Machine-learning estimates, not calculations

Q: What does ML-predicted DFT-HSE06 give for the (Sc_Hf + Ta_Hf) complex in o-HfO2 in Pca2_1, orthorhombic (remark: shallow levels aren't counted)?
A: The charge-state transition level (-4/-5) referenced to the VBM is 5.68 eV.